K (110) bonded to β-YF3-structured YF$_3$ (111) | ML-r2SCAN+rVV10 with HSE06 band edges | φ$_{Bn}$: 2.27 eV
RuAl(110) on V2O5(001) (shcherbinaite structure) | ML-r2SCAN+rVV10 with HSE06 band edges | φ$_{Bn}$: 0.41 eV
TiN (001) bonded to scheelite-structured BaWO$_4$ (001) | ML-r2SCAN+rVV10 with HSE06 band edges | φ$_{Bn}$: 1.02 eV
TiAl (101) bonded to olivine-structured Mg$_2$SiO$_4$ (100) | ML-r2SCAN+rVV10 with HSE06 band edges | φ$_{Bn}$: 2.63 eV
Ir (001) bonded to fluorite-structured BaF$_2$ (110) | ML-r2SCAN+rVV10 with HSE06 band edges | φ$_{Bn}$: 4.33 eV
Rh (111) bonded to TiO2-terminated cubic perovskite-structured BaTiO$_3$ (001) | ML-r2SCAN+rVV10 with HSE06 band edges | φ$_{Bn}$: 0.33 eV
Ru (0001) bonded to valentinite-structured Sb$_2$O$_3$ (100) | ML-r2SCAN+rVV10 with HSE06 band edges | φ$_{Bn}$: 1.24 eV
W (110) bonded to zinc blende-structured BP (110) | ML-r2SCAN+rVV10 with HSE06 band edges | φ$_{Bn}$: 1.24 eV
Be(0001) on KBr(001) (rock salt structure) | ML-r2SCAN+rVV10 with HSE06 band edges | φ$_{Bn}$: 3.99 eV
NiAl (110) bonded to monoclinic tungsten trioxide-structured WO$_3$ (001) | ML-r2SCAN+rVV10 with HSE06 band edges | φ$_{Bn}$: 0.07 eV
CuPd(110) on CeO2(111) (fluorite structure) | ML-r2SCAN+rVV10 with HSE06 band edges | φ$_{Bn}$: 0.86 eV
Sn (100) bonded to sinoite-structured Si$_2$N$_2$O (110) | ML-r2SCAN+rVV10 with HSE06 band edges | φ$_{Bn}$: 4.21 eV
Ag (111) bonded to monazite-structured LaPO$_4$ (010) | ML-r2SCAN+rVV10 with HSE06 band edges | φ$_{Bn}$: 3.60 eV
Ru (0001) bonded to ilmenite-structured ZnTiO$_3$ (0001) | ML-r2SCAN+rVV10 with HSE06 band edges | φ$_{Bn}$: 1.81 eV
Cd(0001) on YF3(010) (β-YF3 structure) | ML-r2SCAN+rVV10 with HSE06 band edges | φ$_{Bn}$: 3.36 eV
Na (110) bonded to Al$_2$O$_3$ (100) (β-gallia type) | ML-r2SCAN+rVV10 with HSE06 band edges | φ$_{Bn}$: 1.17 eV